# Machine-learning estimates for possibly hypothetical materials (not simulated directly)

Calculations on YNi4Al in P63mc with ML-DFT (r2SCAN) yield a bulk modulus of 153 GPa.